* Si28.3Y11.2Ca2.1O24.6N33.9 glass: ML-r²SCAN+rVV10 (remark: a learned potential made the glass) formation energy -2.1 eV/atom